Crystal; Symmetry; Method; Pugh's ductility index (B/G)
Y5ScIn6; Immm; ML-DFT-r2SCAN; 2.64
Ca₆Se₂S; C2/m; ML-r2SCAN+rVV10; 1.72
Au₂V₃B₃; Immm; ML-DFT-r2SCAN; 2.02
Rh₃Ir₄AlF₂₄; I4̄m2; ML-DFT-r2SCAN; 2.22
Ag₂ZnNi₅; P4/mmm; ML-DFT-r2SCAN; 2.78
GaSr₁₂Ba₂Ge₃N₅; P3m1; ML-r2SCAN+rVV10; 1.79
RbLiCuP2O7; P21/c; ML-DFT-r2SCAN; 1.78
MnTe₃S₈; R3̄m; ML-r2SCAN+rVV10; 1.98
Ta₂TeSe₈; I422; ML-r2SCAN+rVV10; 3.27
TiAsCu; P2₁3; ML-DFT-r2SCAN; 2.22
ordered CaMg₀.₅Zn₁.₅; R3̄m; ML-DFT-r2SCAN; 1.59
BiIrZr; F4̄3m; ML-DFT-r2SCAN; 2.36